formula & space group & method & shear modulus of elasticity [GPa] \\
\hline
Au$_7$InGe$_2$ & I4/mmm & ML-r2SCAN meta-GGA & 16.0 \\
La$_2$NiPdSi$_4$ & P-31m & ML-r2SCAN meta-GGA & 63 \\
Mg$_5$SeO$_4$ & I4/mmm & ML-r²SCAN+rVV10 & 100 \\
TiGe$_2$O$_6$ & Pbcn & ML-r2SCAN meta-GGA & 132 \\
Ga2CoCuSe5 & P-3m1 & ML-r²SCAN+rVV10 & 20.6 \\
Y$_3$In$_2$Co$_5$O$_{15}$ & Ima2 & ML-r²SCAN+U & 84 \\
Al$_6$Si$_4$Ge$_2$O$_{21}$ & Pmc2$_1$ & ML-r2SCAN meta-GGA & 69 \\
Sm$_2$Th$_6$Al$_5$Pd$_{15}$C$_{12}$ & P4/mbm & ML-r2SCAN meta-GGA & 69 \\